# Learned estimates of DFT results for known or invented materials (not simulated directly)

| crystal | symmetry | system | method | result |
|---|---|---|---|---|
| MnAlSi | P4/nmm | neutral Mn vacancy, Mn-rich | ML-r²SCAN | defect formation energy 2.08 eV |
| triclinic Br₇Cl₁₆ITc₄Tl₈ | P1̄ | - | ML-r²SCAN+rVV10 | effective hole mass 5.0 mₑ |
| BaPdTe2S7 | P-1 | (001) surface | ML-r²SCAN | surface energy γ 0.17 J/m2 |
| orthorhombic B₂HfTaW | Amm2 | - | ML-r²SCAN | modulus of rigidity 197 GPa |